Surrogate-model predictions for real and hypothetical materials (not first-principles results):

Hg<sub>0.4375</sub>Mg<sub>0.5625</sub>S<sub>0.375</sub>Se<sub>0.625</sub>/Hg<sub>0.125</sub>Zn<sub>0.25</sub>Cd<sub>0.625</sub>S<sub>0.875</sub>Te<sub>0.125</sub> heterostructure, (001) orientation, at the in-plane lattice constant of MgSe<sub>0.875</sub>Te<sub>0.125</sub> | ML-HSE06 with spin–orbit coupling (remark: this method failed a lab check) | E<sub>v</sub>(Hg<sub>0.4375</sub>Mg<sub>0.5625</sub>S<sub>0.375</sub>Se<sub>0.625</sub>) - E<sub>v</sub>(Hg<sub>0.125</sub>Zn<sub>0.25</sub>Cd<sub>0.625</sub>S<sub>0.875</sub>Te<sub>0.125</sub>) -0.26 eV
In<sub>4</sub>Zn<sub>5</sub>KAs<sub>5</sub>Se<sub>5</sub> in P-1, (1-10) facet | ML-r2SCAN+rVV10 | surface energy σ 0.57 J m⁻²
amorphous Si74Ta26 oxide | ML-r2SCAN+rVV10 (remark: a learned potential made the glass) | E-modulus 67 GPa
PbCd(SO4)2 in C2/m | ML-HSE06 hybrid DFT | predicted E<sub>g</sub> 5.75 eV